Surrogate-model predictions

crystal  functional  remark  work of separation [J/m²]
P6₃/mmc Mg(0001)/Fm3̄m K₂Pt(111) stack  ML-predicted r2SCAN+rVV10  this method failed a lab check: work of separation  0.62
Cmcm ScGe(010)/F4̄3m CdS(110) stack  ML-predicted r2SCAN+rVV10  this method failed a lab check: work of separation  1.29
R3̄c Al₂O₃(011̄2)/Cmcm MgTi₂O₅(001) stack  ML-predicted r2SCAN+rVV10  -  1.85
P-6m2 TaN(11-20) on P4/nmm PrOBr(001)  ML-predicted r2SCAN+rVV10  this method failed a lab check: work of separation  0.62
Pm3̄n Nb₃Sn(111)/Fd3̄m ScNi₂(111) stack  ML-predicted r2SCAN+rVV10  -  3.68
Fd3̄m LuRh₂(111)/R3̄c NaNO₃(0001) stack  ML-predicted r2SCAN+rVV10  this method failed a lab check: work of separation  2.29
Fm3̄m TiN(100)/Pm3̄n V₃Si(110) stack  ML-predicted r2SCAN+rVV10  -  3.63
Pm3̄m TbMg(111)/P2₁/m ZrSe₃(001) stack  ML-predicted r2SCAN+rVV10  this method failed a lab check: work of separation  2.5
P4/mbm YB₄(001)/Fm3̄m BaTe(100) stack  ML-predicted r2SCAN+rVV10  this method failed a lab check: work of separation  1.95
C2/m Ga₄GeO₈(001)/I4₁/amd Mg₂NF(001) stack  ML-predicted r2SCAN+rVV10  -  1.67
P6₃/mmc Ru(0001)/Pnma SrCaGe(001) stack  ML-predicted r2SCAN+rVV10  this method failed a lab check: work of separation  2.25
P6₃/mmc Sr(101̄0)/I4/mmm Ba₂ZrS₄(001) stack  ML-predicted r2SCAN+rVV10  this method failed a lab check: work of separation  0.81